Estimates, from a fitted model

# ML-estimated band gap [eV]; ML-estimated mean atomic volume [Å³/atom]; ML-estimated Debye temperature Θ_D [K]; ML-estimated shear modulus [GPa]; ML-estimated thermal conductivity κ [W/(cm K)]
Na₂Al₂Se₁.₈Te₁.₂S: 3.0, 26.1, 211, 12.5, 0.0105
Fe(AsO3)3: 2.9, 12.95, 405, 37.3, 0.052
SbBrO: 3.0, 22.5, 173, 15.1, 0.0148
La₀.₇₅In₀.₂₅Zn₃N₃: 1.6, 13.09, 425, 69, 0.0362
BiAl2ScS6: 1.8, 22.1, 280, 24.3, 0.0102
Na₃MgO₃: 3.9, 13.28, 499, 32.9, 0.0428
Ba₃Tb₂Sb₄: 0.44, 35.9, 188, 22.8, 0.0088
Bi₁.₉₈Sn₀.₀₂Te₂Se: 0.28, 32.2, 164, 18.9, 0.0087
Fe7BP2O17: 2.6, 11.18, 507, 49.3, 0.0424
GaBiMoO₆: 3.0, 12.98, 349, 43.7, 0.0196
calcium dichromate: 2.3, 15.03, 309, 16.0, 0.0293
Al0.89Bi1.11Te3: 0.43, 32.3, 162, 15.7, 0.0072
Ni₀.₉₉Co₀.₀₁S: 0.33, 13.89, 379, 52, 0.134
Rb₆Na₂Ho₂PbCl₁₈: 4.6, 30.2, 179, 9.5, 0.00488
Cs₃Se₁₀CuAg₁₅: 0.8, 24.3, 148, 12.3, 0.00197
VAlO₃: 1.8, 9.27, 700, 107, 0.094